Estimates, from a fitted model

# ML-estimated θ_D [K]; ML-estimated melting point [K]
HfCo2Se is 320 1743
Ta₀.₈P₀.₂Fe₁.₂₃Te₃ is 180 1222
Co₂EuSb₂ is 230 1417
Ga2Pr5Ru3 is 190 1196
Ni2AlAg is 370 1390
Ni0.2Au0.8 is 190 1191
TlCOF is 150 540
Ga₄Al₂Hf is 320 992
Cu₂CaSb₂ is 230 1190
Bi₂Ba₂K is 130 1295
Re₃Ge₆.₈Ga₀.₂ (Cmcm) is 430 1574
BiOSeTeY is 190 1389
Rh₀.₇Ir₀.₃Te₁.₈ (P-3m1) is 210 1430
Lu₀.₈₃Sc₀.₁₇MnSi is 360 1728
Au₂AlNb is 180 1485
Pd₂SnO is 210 1237